scandium titanium tantalum oxide ScTiTaO6 (space group P4_2nm, #102)
functional: ML-HSE
estimated band gap: 4.05 eV

Sn4O9As2 (space group P2_1/c, #14)
functional: ML-HSE
estimated band gap: 3.63 eV

calcium ruthenium arsenide CaRu4As12 (space group Im-3, #204)
functional: ML-HSE
estimated band gap: 0.00 eV

Na3SbS3 (space group P2_13, #198)
functional: ML-HSE
estimated band gap: 3.35 eV

lead molybdenum oxide PbMoO4 (space group P2_12_12, #18)
functional: ML-HSE
estimated band gap: 3.93 eV

Mg2GeNb2O9 (space group R3c, #161)
functional: ML-HSE
estimated band gap: 4.78 eV

lutetium gallium oxide LuGa3O6 (space group Ibam, #72)
functional: ML-G0W0 with spin-orbit coupling
estimated band gap: 4.92 eV

Cs2Zn6Ge3Au2Se18 (space group P4/nmm)
functional: ML-HSE
estimated band gap: 1.76 eV

zinc chromium bismuth fluoride Zn3CrBi4F22 (space group R-3, #148)
functional: ML-HSE
estimated band gap: 2.37 eV

Ni9PuCeCa3Li2Se16 (space group P2/m, #10)
functional: ML-HSE
estimated band gap: 0.09 eV

Ta4TeH4S7 (space group P-1, #2)
functional: ML-HSE
estimated band gap: 1.21 eV

potassium phosphide KP3 (space group P1, #1)
functional: ML-HSEsol
estimated band gap: 2.30 eV

ScCa15TlSi7O32 (space group Pm, #6)
functional: ML-PBE0
estimated band gap: 5.41 eV

lithium cobalt chromium oxide Li2CoCrO4 (space group P2/m, #10)
functional: ML-HSE
estimated band gap: 3.72 eV

GaCd3Rb4H9F3 (space group Pnma, #62)
functional: ML-HSE
estimated band gap: 0.93 eV

cesium calcium hydride Cs3CaH5 (space group Immm, #71)
functional: ML-HSE
estimated band gap: 3.53 eV